Rough figures, taken from calculations and perturbed at random.

If you need the binding energy of the complex (Mg(Si)^{-} + N(C)^{+} -> (Mg(Si)–N(C))^{0}, > 0 is attractive) for the N-Mg pair (N(C)–Mg(Si)) in 4H-SiC (P6_3mc, hexagonal), approximate DFT-r2SCAN gives about 1.8 eV.
Turning to the N-In pair (N(O)–In(Ga)) in beta-Ga2O3, the approximate DFT-HSE06 binding energy of the complex (neutral pair from neutral constituents, > 0 is attractive) amounts to -0.52 eV.
Within approximate DFT-HSE06, the binding energy of the complex (Ca(La)^{-} + F(O)^{+} -> (Ca(La)–F(O))^{0}, > 0 is attractive) for the F-Ca pair (F(O)–Ca(La)) in rhombohedral LaAlO3 comes to about 0.20 eV.
For the lowest energy found at a separation of 4.56 Å relative to the nearest-neighbor pair (charge state 0) for the F-Ca pair (F(O)–Ca(La)) in rhombohedral LaAlO3 (R-3c, rhombohedral), the approximate DFT-r2SCAN value is about -0.06 eV.
What does approximate DFT-HSE06 give for the binding energy of the complex (neutral pair from neutral constituents, > 0 is attractive) of the vacancy-C pair (v(B)–C(N)) in c-BN (remark: C_N–v_B can rearrange into a lower defect)? 2.2 eV.
Question: For tellurium occupying Ge or Si lattice sites at the interface of Si0.75Ge0.25 on (001)-oriented silicon (areal density 1.69 × 10¹⁴ cm⁻²) (remark: the alloy is an ordered stand-in), what is the segregation energy from bulk Si in approximate DFT-HSE06? Answer: -0.1 eV.
Evaluating the binding energy of the complex (neutral pair from neutral constituents, > 0 is attractive) for the Sn-Mg pair (Sn(Ga)–Mg(Ga)) in GaN with approximate DFT-HSE06 gives about 3.92 eV.
With the approximate r²SCAN+rVV10 functional, the work of separation (WoS) for Fe(110) on B-ended ScB2(11−21) (aluminium diboride structure) works out to about 4.43 J/m2.
The value we adopt for the approximate DFT-r2SCAN segregation energy from bulk Ge of Sb_Ge at the GaAs/Ge(001) heterointerface (areal density 1.55 × 10¹⁴ cm⁻²) is about -0.10 eV.
The approximate DFT-r2SCAN functional places the partitioning energy (bulk AlAs minus bulk GaAs) for substitutional Se on the As site at the AlAs/GaAs(001) interface (areal density 1.56 × 10¹⁴ cm⁻²) at about -0.13 eV.
Going by approximate DFT-HSE06, the segregation energy from bulk Si for Pb_Si at the GaP/Si(001) heterointerface (areal density 1.69 × 10¹⁴ cm⁻²) should be 0.0 eV.
Entry for the Ti-N pair (Ti(Si)–N(C)) in 4H-SiC (P6_3mc, hexagonal): approximate DFT-HSE06 binding energy of the complex (neutral pair from neutral constituents, > 0 is attractive) = about 1.31 eV.
